Estimated by a model fitted to DFT

HfSiO4 (space group I4_1/amd, No. 141), diffusion of oxygen-site phosphorus via oxygen vacancies, zircon-type, q = +3 / estimated r2SCAN / migration barrier: 2.83 eV
SiC (space group F-43m, No. 216), diffusion of silicon-site hafnium via silicon vacancies, 3C, q = +1 / surrogate r2SCAN / migration barrier: 5.35 eV
WSe2 (space group P63/mmc), Mo migration by the interstitial mechanism, bulk 2H, charge 0 / ML-estimated r2SCAN / migration barrier: 1.39 eV
GeO2 (space group P4_2/mnm, No. 136), diffusion of germanium-site gallium via germanium vacancies, rutile, q = -5 / surrogate r2SCAN / migration barrier: 2.52 eV
Cu2O (space group Pn-3m, No. 224), iron hopping between interstitial positions, cuprite, q = 0 / estimated r2SCAN / migration barrier: 0.51 eV
BeO (space group P63mc), Fe migration by the vacancy mechanism, wurtzite, on Be's site, paired with a vacancy of Be, charge 0 / surrogate r2SCAN / migration barrier: 2.54 eV
GaAs, phosphorus hopping between interstitial positions, q = 0 / ML-estimated r2SCAN / migration barrier: 0.73 eV
TiO2 (space group P42/mnm), Ru migration by the interstitial mechanism, rutile, charge +1 / ML-estimated HSE06 / migration barrier: 1.28 eV
TiC (space group Fm-3m), Li migration by the vacancy mechanism, rock-salt, on C's site, paired with a vacancy of C / surrogate r2SCAN / migration barrier: 4.25 eV
ZnS (space group F-43m, No. 216), tin hopping between interstitial positions, zinc-blende, q = +2 / ML-HSE06 / migration barrier: 1.05 eV
Ge (space group Fd-3m), Co migration by the interstitial mechanism, diamond-cubic, charge 0 / ML-predicted r2SCAN / migration barrier: 0.15 eV
ZrO2 (space group P21/c), Si migration by the interstitial mechanism, monoclinic, charge 0 / ML-predicted HSE06 / migration barrier: 2.2 eV